crystal  symmetry  system  functional  remark  result
Pt (001) deposited on Li₂CO₃ (001) (zabuyelite type)  -  -  ML-r2SCAN+rVV10 with HSE06 band edges  -  electron barrier 4.9 eV
AgCuHgGeS4  I-4  Tm on Hg's site  ML-r2SCAN with HSE06 band edges  further charges may be stable; 4f levels left out  transition level above valence band (+1/0) 1.0 eV